At the ML-r2SCAN meta-GGA level, MgPdSn4 (I4/mcm) shows a compression modulus of 65 GPa.
At the ML-r2SCAN meta-GGA level, chromium titanium niobium oxide (CrTiNbO6) (P312) shows a compression modulus of 226 GPa.
According to ML-r²SCAN+rVV10, Ge1 O3 Sn1 Te1 (C2) has a compression modulus of 29.1 GPa.
According to ML-DFT (PBEsol), copper palladium selenide (CuPdSe2) (P-3m1) has a compression modulus of 111 GPa.
At the ML-r2SCAN meta-GGA level, the La-Ga compound LaGa2 (Im-3) shows a compression modulus of 69 GPa.
At the ML-r2SCAN meta-GGA level, cadmium gallium tungsten oxide (Cd24Ga7WO32) (Cm) shows a compression modulus of 104 GPa.
At the ML-r2SCAN meta-GGA level, As4 Au6 B1 Sc2 Se2 (P3m1) shows a compression modulus of 85 GPa.
According to ML-r2SCAN meta-GGA, chromium manganese aluminum silicide (CrMnAlSi3) (Amm2) has a compression modulus of 190 GPa.